Rough figures, taken from calculations and perturbed at random

Calculations on F replacing O next to Cl replacing O in beta-Ga2O3 with approximate HSE06 yield an Eb (Cl(O)^{+1} + F(O)^{+1} → (Cl(O)-F(O))^{+2}, energy released on pairing) of -0.37 eV. With approximate HSE06, we obtain for Y replacing Hf next to Y replacing Hf in baddeleyite-type HfO2 an Eb (neutral pair from neutral constituents, energy released on pairing) of 0.62 eV. Calculations on the C vacancy next to B replacing Si in zinc-blende SiC with approximate HSE06 yield an Eb (B(Si)^{-1} + V(C)^{+2} → (B(Si)-V(C))^{+1}, energy released on pairing) of 2.65 eV. With approximate HSE06, we obtain for F on O's site next to La on Zr's site in monoclinic ZrO2 (space group P21/c) an Eb (neutral pair from neutral constituents, energy released on pairing) of 4.69 eV. With approximate HSE06, we obtain for Se replacing S next to F replacing S in 2H-MoS2 (remark: F_S–Se_S(0) has its parts in two layers) an Eb (F(S)^{0} + Se(S)^{0} → (F(S)-Se(S))^{0}, energy released on pairing) of -0.11 eV. Calculations on N on O's site next to a vacancy of O in Si2N2O (space group Cmc21) with approximate HSE06 yield an Eb (N(O)^{-1} + V(O)^{-1} → (N(O)-V(O))^{-2}, energy released on pairing) of -0.44 eV. With approximate HSE06, we obtain for Li on Ga's site next to Zn on Ga's site in wurtzite GaN (space group P63mc) an Eb (Li(Ga)^{0} + Zn(Ga)^{-1} → (Li(Ga)-Zn(Ga))^{-1}, energy released on pairing) of 0.26 eV. With approximate HSE06, we obtain for Zn replacing Sn next to N replacing O in cassiterite (SnO2) an Eb (N(O)^{0} + Zn(Sn)^{-2} → (N(O)-Zn(Sn))^{-2}, energy released on pairing) of -0.21 eV. With approximate HSE06, we obtain for the Al vacancy next to Zr replacing Al in wurtzite AlN (space group P6_3mc) (remark: v_Al can rearrange into a lower defect) an Eb (EF at the VBM, energy released on pairing) of -0.61 eV. With approximate HSE06, we obtain for the B vacancy next to an As-on-B antisite defect in cubic BAs (space group F-43m) an Eb (As(B)^{+1} + V(B)^{-2} → (As(B)-V(B))^{-1}, energy released on pairing) of 2.19 eV. With approximate HSE06, we obtain for Si replacing In next to a P-on-In antisite defect in zinc-blende InP an Eb (EF at midgap, energy released on pairing) of 0.18 eV. With approximate HSE06, we obtain for S on C's site next to Sn on C's site in C (space group Fd-3m) (remark: S_C–Sn_C(-2) has rearranged away from the named sites; the host may rearrange around S_C–Sn_C(-2); S_C–Sn_C(-2) may not be converged) an Eb (S(C)^{-1} + Sn(C)^{0} + e⁻ → (S(C)-Sn(C))^{-2}, energy released on pairing) of 2.09 eV.